* SrZr₀.₂₅Sn₀.₇₅O₃/KNbO₃ heterojunction on LaScO₃(001): an ML model of a dielectric-dependent hybrid+SOC (remark: this method failed a lab check) electron barrier from the first layer into the second -1.85 eV
* LaScO₃/LaAl₀.₇₅Lu₀.₂₅O₃ heterojunction on BaTiO₃(001): an ML model of a dielectric-dependent hybrid+SOC (remark: this method failed a lab check) electron barrier from the first layer into the second -0.02 eV
* β-Al0.75In0.25GaO3/β-Al0.75In0.5Ga0.75O3 on β-Al0.25Ga1.75O3(010): an ML model of a dielectric-dependent hybrid+SOC (remark: this method failed a lab check) electron barrier from the first layer into the second -0.59 eV
* LaScO₃/BaSnO₃ heterojunction on SrZr₀.₅Hf₀.₅O₃(001): an ML model of a dielectric-dependent hybrid+SOC (remark: this method failed a lab check) electron barrier from the first layer into the second -3.48 eV
* β-(Al₀.₇₅In₀.₂₅)₂O₃/β-Al₁.₂₅In₀.₂₅Ga₀.₅O₃ heterojunction on β-Ga₂O₃(010): an ML model of a dielectric-dependent hybrid+SOC (remark: this method failed a lab check) electron barrier from the first layer into the second -0.06 eV
* SrZr₀.₂₅Hf₀.₇₅O₃/KTa₀.₇₅Nb₀.₂₅O₃ heterojunction on Sr₀.₅Pb₀.₅Hf₀.₅Sn₀.₅O₃(001): an ML model of a dielectric-dependent hybrid+SOC (remark: this method failed a lab check) electron barrier from the first layer into the second -2.45 eV
* YScO₃/LaAlO₃ heterojunction on Sr₀.₅Pb₀.₅Ti₀.₇₅Ge₀.₂₅O₃(001): an ML model of a dielectric-dependent hybrid+SOC (remark: this method failed a lab check) electron barrier from the first layer into the second -1.33 eV
* β-Al₀.₇₅In₀.₅Ga₀.₇₅O₃/β-(Al₀.₇₅In₀.₂₅)₂O₃ heterojunction on β-Al₀.₅Ga₁.₅O₃(001): an ML model of a dielectric-dependent hybrid+SOC (remark: this method failed a lab check) electron barrier from the first layer into the second 0.80 eV
* β-Ga₂O₃/β-(Al₀.₆₂₅Ga₀.₃₇₅)₂O₃ heterojunction on β-Ga₂O₃(2̄01): an ML model of a dielectric-dependent hybrid+SOC (remark: this method failed a lab check) electron barrier from the first layer into the second 1.03 eV
* YLuO₃/PbSnO₃ heterojunction on LaScO₃(001): an ML model of a dielectric-dependent hybrid+SOC (remark: this method failed a lab check) electron barrier from the first layer into the second -3.16 eV
* BaZrO₃/Ba₀.₅Pb₀.₅Zr₀.₅Sn₀.₅O₃ heterojunction on LaInO₃(001): an ML model of a dielectric-dependent hybrid+SOC (remark: this method failed a lab check) electron barrier from the first layer into the second -0.16 eV
* β-Al₀.₇₅In₀.₂₅GaO₃/β-Al₁.₂₅In₀.₂₅Ga₀.₅O₃ heterojunction on β-Al₁.₂₅In₀.₂₅Ga₀.₅O₃(2̄01): an ML model of a dielectric-dependent hybrid+SOC (remark: this method failed a lab check) electron barrier from the first layer into the second 0.26 eV